Machine-learning estimates, not calculations

[surrogate r2SCAN+rVV10] P21/m Ta2Se3(10-1) on P63/mmc Os(0001): work of separation = 1.61 J/m²
[surrogate r2SCAN+rVV10] trinickel silicide (111) (Pm3̄m)/palladium monogermanide (101) (Pnma): work of separation = 3.06 J/m²
[surrogate r2SCAN+rVV10] zirconium disilicide (010) (Cmcm)/TiRu(110) (Pm3̄m): work of separation = 4.7 J/m²
[surrogate r2SCAN+rVV10] Fd-3m MgIn2S4(100) on Cmc21 Rb2Se3(010): work of separation = 0.57 J/m²